Machine-learning estimates, not calculations

zinc-blende InP (F-43m), complex of phosphorus in place of one indium atom and yttrium substituting for indium by estimated HSE06 (remark: shallow levels aren't counted) => +1/0 level relative to the VBM 1.01 eV
Hf0.5Zr0.5O2 in hafnia's polar orthorhombic form, with Hf and Zr in alternate (001) planes, substitutional W on the Hf sublattice paired with a Na interstitial by ML-HSE06 (remark: shallow levels aren't counted) => position of the +2/+1 level above the VBM 3.34 eV